Machine-learning estimates, not calculations

Q: What does ML-HSE06 give for vanadium interstitial migration in HfO2 (Pca21) (polar orthorhombic, q = +3)?
A: The migration barrier is 2.61 eV.

Q: What does ML-estimated HSE06 give for a nearest-neighbor P_Si–Ge_C pair in 3C-SiC (F-43m)?
A: The binding energy Eb (energy released on pairing) for Fermi level at the conduction band minimum is 0.44 eV.